Surrogate-model predictions

| Compound | Symmetry | Case | Method | Result |
|---|---|---|---|---|
| beta-Ga2O3 | - | fluorine–iodine complex (F_i–I_O) | ML-predicted HSE06 | binding energy (positive if they attract) (I_O(+2) + F_i(0) → I_O–F_i(+2)) 1.46 eV |
| monoclinic HfO2 | - | oxygen–lithium complex (O_i–Li_i) | estimated HSE06 | binding energy (positive if they attract) (Li_i(+1) + O_i(+1) → Li_i–O_i(+2)) -0.06 eV |
| wurtzite GaN | P63mc | Hf on Ga's site next to W on Ga's site | ML-HSE06 | binding energy (positive if they attract) (Hf_Ga(+1) + W_Ga(+2) → Hf_Ga–W_Ga(+3)) -0.77 eV |
| 3C-SiC | F-43m | phosphorus–germanium complex (P_Si–Ge_Si) | ML-HSE06 | binding energy (positive if they attract) (Ge_Si(0) + P_Si(+1) → Ge_Si–P_Si(+1)) -0.01 eV |
| monoclinic ZrO2 | P21/c | oxygen–selenium complex (O_i–Se_O) | estimated HSE06 | binding energy (positive if they attract) (Fermi level at the conduction band's bottom) 0.41 eV |
| alpha-Al2O3 | R-3c | C on Al's site next to Mn on Al's site | surrogate HSE06 | binding energy (positive if they attract) (C_Al(-2) + Mn_Al(-1) → C_Al–Mn_Al(-3)) 0.83 eV |